These calculated values have been blurred a little, so none is exact.

The predicted Eb(sol–vac) (attraction positive) for migration of the Al_Mo–V_Mo pair in bcc molybdenum (Im-3m, no. 229), using approximate r2SCAN meta-GGA, is 0.08 eV.
Here the conduction band offset ΔEc (positive if lower in the bottom layer) for 1L-tin monoxide/1L-phosphorene is given by approximate r²SCAN+rVV10 with HSE06 band edges as 1.59 eV.
Using approximate PBE0, we find that the binding energy ((N_O–Si_In)⁰ from N_O⁻ + Si_In⁺, energy cost of separating the pair) for a N_O-Si_In pair in bixbyite indium oxide (Ia-3, no. 206) is 0.87 eV.
In the case of selenium replacing germanium at site 3 (surrounded by 1 Ti and 4 Ge) in atomic plane 2 of sample 1 of an amorphous Ti0.50Ge0.50 contact on germanium, the segregation energy ΔE_seg vs. bulk from approximate r²SCAN (VASP, relaxed) is -1.72 eV.
In the case of the Al0.375Ga0.625As0.9375P0.0625/AlGaAs (Al content 81.25%) heterojunction, coherently strained to (001)-oriented GaAs, the valence band offset ΔEv (positive if lower in the second layer) from approximate HSE06+SOC is about 0.09 eV.
For In0.5Ga0.5As/Al0.5625Ga0.4375As0.625Sb0.375 on In0.5Ga0.5As(001), we find the approximate HSE06+SOC conduction band offset ΔEc (positive if lower in the first layer) to be about 1.03 eV.
Approximate r2SCAN meta-GGA | Ga on Si's site next to a vacancy of C in 4H-SiC (P63mc) | E(d = 3.61 Å) − E(nearest pair) for q = -1 (lowest found) | about 0.81 eV
For the energy on the Si site in the first atomic layer of Si0.75Ge0.25 relative to the main interface site for Tl in place of Ge or Si at the interface of Si0.75Ge0.25 on Si(110) (1.19×10¹⁴ per cm²) (remark: the alloy is an ordered stand-in), the approximate r2SCAN meta-GGA value is -0.02 eV.
The approximate r²SCAN+rVV10 with HSE06 band edges functional places the hole barrier height for a VRh3(110) contact on c-BN(110) (remark: this method failed a lab check: a barrier's change between two metals on one substrate) at 2.50 eV.
If approximate HSE06 hybrid DFT is used for a Ga_Al-La_Al pair in alpha-alumina (R-3c, no. 167), the resulting binding energy (Fermi energy at the valence band edge, energy cost of separating the pair) is about -0.3 eV.
The E(d = 5.68 Å) − E(nearest pair) for q = 0 (lowest found) obtained with approximate r2SCAN meta-GGA for a Ga_Ge-P_Ge pair in germanium-I is about 0.44 eV.
The predicted valence band offset ΔEv (positive if lower in the substrate) for palladium(II) selenide (001)/calcium hydride bromide (001), using approximate r²SCAN+rVV10 with HSE06 band edges, is 1.85 eV.
Property: conduction band offset ΔEc (positive if lower in the substrate); system: boron carbide (010)/magnesium cyanamide (11-20); approximate r²SCAN+rVV10 with HSE06 band edges value: 0.2 eV.
Approximate r2SCAN meta-GGA puts the change in the band discontinuities (Si0.5Ge0.5 minus silicon) for C replacing Ge or Si at the interface between Si0.5Ge0.5 and the Si(110) substrate (sheet concentration of 0.6×10¹⁴ atoms/cm²) (remark: the alloy is an ordered stand-in) at about -0.01 eV.
With the approximate HSE06 hybrid DFT functional, the binding energy ((Si_Al–N_i)⁰ from Si_Al⁺ + N_i⁻, energy cost of separating the pair) for a Si_Al-N_i pair in wurtzite aluminum nitride (P63mc, no. 186) works out to 1.2 eV.
